| formula | symmetry | theory | C13 [GPa] |
|---|---|---|---|
| AuIrAg2 | P-3m1, No. 164 | ML-DFT-r2SCAN | 104 |
| BaNi3Ge2C2O12 | R32, No. 155 | ML-DFT-r2SCAN | 77 |
| HfRhPdGa | Pca21 | ML-DFT-r2SCAN | 144 |
| ScMn2Zn3 | Cmmm, No. 65 | ML-DFT-r2SCAN | 68 |
| Zr4CoSi | I422, No. 97 | ML-DFT-r2SCAN | 87 |
| LaZr2Al2FeCu4 | P-1, No. 2 | ML-DFT-r2SCAN | 70 |
| PuIrGe4 | Pbam | ML-DFT-r2SCAN | 66 |
| ZrTaSi | Pnma, No. 62 | ML-DFT-r2SCAN | 88 |
| NiPd4F12 | C2/m, No. 12 | ML-r2SCAN+U | 35 |
| Tm7ZrIn7Cu14 | P4mm, No. 99 | ML-DFT-r2SCAN | 75 |
| Nb2MgAu3 | P4mm | ML-DFT-r2SCAN | 122 |
| CaPd2In2 | P4/nmm, No. 129 | ML-DFT-r2SCAN | 78 |
| Ir4Ga | I4/m, No. 87 | ML-DFT-r2SCAN | 230 |
| Ce2Rh4ZnB4 | Fddd, No. 70 | ML-DFT-r2SCAN | 115 |
| Y3AgAl3Sn2 | P-62m, No. 189 | ML-DFT-r2SCAN | 52 |
| La2Ni4Ge3Sb | P4mm, No. 99 | ML-DFT-r2SCAN | 81 |